Machine-learning estimates, not calculations

When F on As's site next to Ti on Ga's site in zinc-blende GaAs [F-43m] is calculated with surrogate HSE06, the binding energy (positive if they attract) (Fermi level at the conduction band's bottom) is 0.93 eV.

We ran ML-estimated HSE06 on Ga on Si's site next to Zn on Si's site in ZrSiO4 [I41/amd] and found that its binding energy (positive if they attract) (Ga_Si(-1) + Zn_Si(-2) → Ga_Si–Zn_Si(-3)) is -0.66 eV.

We ran ML-predicted HSE06 on a Nb–Y defect pair (Nb(Si)–Y(C)) in 4H-SiC and found that its binding energy (positive if they attract) (Nb_Si(+1) + Y_C(+2) → Nb_Si–Y_C(+3)) is 0.42 eV.

We ran ML-HSE06 on Ca on Al's site next to P on O's site in theta-Al2O3 [C2/m] and found that its binding energy (positive if they attract) (between neutral defects) is 2.44 eV.

When an As–Cl defect pair (As(S)–Cl(S)) in 2H-MoS₂ [P6₃/mmc] is calculated with estimated HSE06, the binding energy (positive if they attract) (As_S(-1) + Cl_S(0) → As_S–Cl_S(-1)) is 0.06 eV.

We ran ML-estimated HSE06 on a Fe–Fe defect pair (Feᵢ–Feᵢ) in cubic BAs [F4̄3m] and found that its binding energy (positive if they attract) (between neutral defects) is 0.51 eV.

We ran surrogate HSE06 on a vacancy–N defect pair (V(Ge)–Nᵢ) in diamond-cubic Ge and found that its binding energy (positive if they attract) (v_Ge(0) + N_i(+1) → v_Ge–N_i(+1)) is 2.08 eV.

When a Sn–H defect pair (Sn(Si)–Hᵢ) in sinoite (Si₂N₂O) is calculated with estimated HSE06, the binding energy (positive if they attract) (Sn_Si(-2) + H_i(-1) → Sn_Si–H_i(-3)) is -0.81 eV.

We ran ML-predicted HSE06 on a La–vacancy defect pair (La(Zr)–V(Zr)) in monoclinic ZrO₂ and found that its binding energy (positive if they attract) (La_Zr(-1) + v_Zr(-2) → La_Zr–v_Zr(-3)) is 0.65 eV.

When In on Sn's site next to Te on O's site in rutile SnO2 [P42/mnm] is calculated with estimated HSE06, the binding energy (positive if they attract) (between neutral defects) is 1.46 eV.

When Be on Zn's site next to interstitial Co in zinc-blende ZnS [F-43m] is calculated with ML-HSE06, the binding energy (positive if they attract) (Be_Zn(0) + Co_i(+1) → Be_Zn–Co_i(+1)) is 0.31 eV.

When a Se–Se defect pair (Se(W)–Seᵢ) in 2H-WSe₂ [P6₃/mmc] is calculated with ML-predicted HSE06, the binding energy (positive if they attract) (Se_W(-2) + Se_i(0) → Se_W–Se_i(-2)) is 0.4 eV.

We ran surrogate HSE06 on interstitial Ni next to interstitial O in bixbyite In2O3 [Ia-3] and found that its binding energy (positive if they attract) (Ni_i(0) + O_i(0) → Ni_i–O_i(0)) is 1.63 eV.

When an Ag–Cl defect pair (Ag(Ti)–Clᵢ) in rutile TiO₂ [P4₂/mnm] is calculated with ML-predicted HSE06, the binding energy (positive if they attract) (Ag_Ti(-1) + Cl_i(+1) → Ag_Ti–Cl_i(0)) is 0.62 eV.

We ran ML-HSE06 on a Sb–Fe defect pair (Sb(Mg)–Feᵢ) in rock salt MgO and found that its binding energy (positive if they attract) (Sb_Mg(+1) + Fe_i(0) → Sb_Mg–Fe_i(+1)) is 0.58 eV.

When C on Al's site next to Sr on La's site in rhombohedral LaAlO3 [R-3c] is calculated with ML-estimated HSE06, the binding energy (positive if they attract) (C_Al(+3) + Sr_La(-1) → C_Al–Sr_La(+2)) is 0.64 eV.